Estimates, from a fitted model

# ML-estimated compression modulus [GPa]; ML-estimated melting point [kelvin]; ML-estimated Debye characteristic temperature [K]
LaTeBr, 44.3 1467 200
KSc(NH2)4 (C2/c), 24.5 675 390
Nd2SiO4Se, 114 1957 370
GeNi2, 178 1310 340
CuAs15, 45.5 712 260
AlS, 31.9 1374 320
LuTe6Sn6, 40.2 1012 190
Dy4HfSe2S6, 76 1828 270